crystal & symmetry & theory & vibrational free energy (298 K) [meV/atom] \\
\hline
AuZnTlSe$_2$ & Cmme & ML-r2SCAN+rVV10 & -72 \\